Machine-learning estimates, not calculations

[ML-estimated HSE06] SiC, N substituting Si and migrating via a Si vacancy carrying total charge -3, 4H: energy barrier for diffusion (excluding formation) = 4.41 eV
[estimated r2SCAN] Si, +3 state of Mn interstitial, diamond-cubic: migration barrier = 0.86 eV